Estimates, from a fitted model

For each compound: ML-estimated band gap [eV]; ML-estimated static dielectric constant
Sr2GeO2Se2: 2.88 10.2
ZnTe0.51Mo0.49O4: 3.59 11.0
TlSbO2: 2.27 18.3
GaCuSeO: 1.59 14.2
DySb3Cd3: 0.27 24.6
Ag0.03Cu1.97Rb2S4Ti: 2.20 9.1
La3(HoO3)S3: 2.98 19.9
Ba2HgSe3: 1.97 15.4
Ba5Co5As2S7: 0.64 16.2
orthorhombic V1.96Mn0.04O5 (Pmmn, No. 59): 2.10 16.4
Cd0.02In0.9Te0.1As0.98: 0.60 15.6
SrMg3Sb4Ge: 0.65 18.6
Sn0.56Te0.28Pb0.72Se0.44: 0.28 72
Fe0.01Mo0.99S2: 1.82 12.5
Bi0.7Sb1.3YO4Cl: 2.21 23.1
orthorhombic PdSe1.91O0.09 (Pbca, No. 61): 0.60 17.9